1. non-crystalline Ag0.78Sc0.15Te0.07: ML-r²SCAN+rVV10 (remark: a learned potential made the glass) mass per unit volume 8.10 g/cm^3
2. LaNbSi64Bi2PdRh2 in P-1: ML-DFT (r2SCAN) G 62 GPa